Rough figures, taken from calculations and perturbed at random

## InGaZnO4 in P2/m, N_O-V_In pair, an ordered alloy
approximate HSE06 results
remark: the host may rearrange around v_In(0)
charge-conserving binding energy for N_O(0) + v_In(0) → N_O–v_In(0): 3.19 eV

## rutile TiO2 in P42/mnm, Al substituting for Ti paired with Ga substituting for Ti
approximate HSE06 results
remark: sensitive to the host's soft mode
energy lowering upon pairing, Al_Ti(-1) + Ga_Ti(-1) → Al_Ti–Ga_Ti(-2): -0.06 eV

## zinc-blende CdTe, vacancy on the Te site
approximate HSE06 results
+2/0 transition level relative to the CBM (downward): 0.08 eV

## monoclinic HfO2, C on O's site next to interstitial H
approximate HSE06 results
remark: C_O–H_i(+7) may not be converged; the host may rearrange around C_O(+6); C_O(+6) may not be converged
binding energy of the +7 complex: -1.8 eV